At the ML-r2SCAN+D4 level, BiLi2SbSe4(001) surface in No. 2 shows a surface energy of 0.24 J/m².
According to ML-DFT-r2SCAN, ScBTe3 in No. 62 has an electronic permittivity by r2SCAN of 9.3.
According to ML-r2SCAN with HSE06 band edges, ScN on an InP (100) substrate (remark: this method failed a lab check) has an electron barrier of 0.28 eV.
At the ML-r2SCAN+rVV10 with HSE06 band edges level, Pt3Sn (111)/single-layer PtS2 (remark: this method failed a lab check) shows an electron barrier of 1.05 eV.
At the ML-r2SCAN and r2SCAN+rVV10 level, CsKRbAlAs2 in P-1 shows an electronic permittivity of 5.87.
According to ML-r2SCAN+rVV10, Al37Sb29Te18S16 glass (remark: a learned potential made the glass) has a density of 4.51 g/cm³.
According to ML-r2SCAN+rVV10, (TiO2)0.86(ZnO)0.14 glass (remark: a learned potential made the glass) has a formation energy of -3.12 eV/atom.
At the ML-DFT-r2SCAN level, amorphous SiO2/HfO2 with an oxide layer of 75% Sc and 25% Ca (remark: a learned potential made the glass; this method failed a lab check; the HfO2 is largely crystalline) shows a threshold shift of -0.334 V.
At the ML-DFT-HSE06 level, K2Mg3SnP4 in P-3m1 shows an energy of formation of -0.57 eV per atom.
According to ML-DFT-r2SCAN, Co76Ni19P5 glass (remark: a learned potential made the glass) has a density of 8.71 g/cm³.
According to ML-DFT-r2SCAN, ZnSiO3 in Pbca has a static permittivity of 8.0.
At the ML-r2SCAN with HSE06 band edges level, the point defect S_Ge in Ge2SO3 in No. 122 (remark: further charges may be stable) shows a transition level above valence band (0/-1) of 2.86 eV.
According to ML-r2SCAN+rVV10, CuZn (110)/scheelite-structured CaMoO4 (112) (remark: this method failed a lab check) has a work of separation of 0.58 J/m².
According to ML-r2SCAN+rVV10 with HSE06 band edges, tetragonal Ta5Ge3 (110) deposited on cubic Ge (110) (remark: this method failed a lab check) has an electron barrier of 0.69 eV.
At the ML-DFT-r2SCAN level, Ag3Zn7 in No. 12 shows an energy of formation of 0.00 eV per atom.
At the ML-r2SCAN+D3 level, Si30Sb23S47 glass (remark: a learned potential made the glass) shows a formation energy of -0.37 eV/atom.
At the ML-DFT-r2SCAN level, RbLiBeTe2 in No. 119 (remark: without LO-TO splitting) shows a top optical phonon of 478 cm⁻¹.
According to ML-DFT-r2SCAN, BaRaAl8As8S2 in No. 166 has an electronic permittivity by r2SCAN of 7.50.
At the ML-r2SCAN+rVV10 level, W (110)/scheelite-structured CaMoO4 (112) (remark: this method failed a lab check) shows a work of separation of 1.49 J/m².
According to ML-r2SCAN+D3, Ga8Sb23Te58Se11 glass (remark: a learned potential made the glass) has an estimated gap without tail states of 1.00 eV.
At the ML-RPBE level, the (001) surface of CaWO4 in I41/a shows an adsorption energy of O by RPBE of 3.14 eV.
According to ML-r2SCAN+rVV10, (ZrO2)0.953(Sc2O3)0.047 glass (remark: a learned potential made the glass) has a Young's modulus of 141 GPa.
According to ML-DFT-r2SCAN, Y3MgRuSb2Zn2 in No. 38 has a bulk modulus of 82 GPa.
At the ML-DFT-HSE06 level, Ge35Si17Se13S35 glass (remark: a learned potential made the glass) shows an estimated gap without tail states of 2.10 eV.
According to ML-DFT-HSE06, Bi11Sc12AsO48 in C2 has an estimated band gap of 2.65 eV.
At the ML-DFT-r2SCAN level, Cs2NaSmF6 in Fm-3m shows a static permittivity of 8.0.
According to ML-r2SCAN+rVV10, the (001) surface of Cs2Sr3Si4O11F2 in I4/mmm has a surface energy of 0.27 J/m².
At the ML-DFT-r2SCAN level, amorphous SiO2/HfO2 with an oxide layer of 75% Ta and 25% Li (remark: a learned potential made the glass; this method failed a lab check; the HfO2 is largely crystalline) shows a threshold shift of -0.488 V.
According to ML-r2SCAN+rVV10, Ge25P8Se45S22 glass (remark: a learned potential made the glass) has a Young's modulus of 14.8 GPa.
According to ML-DFT-r2SCAN, the (11-20) surface of CdIn4P4S in R3m has an ionization potential of 5.52 eV.
According to ML-r2SCAN with HSE06 band edges, VNi2 on an AlN (0001) substrate (remark: this method failed a lab check) has an electron barrier of 2.93 eV.
At the ML-DFT-r2SCAN level, Li2MgSiO4 in No. 7 shows a mean lattice thermal conductivity with one isotope of each element at 300 K by the Boltzmann equation in r2SCAN of 15.8 W/(m K).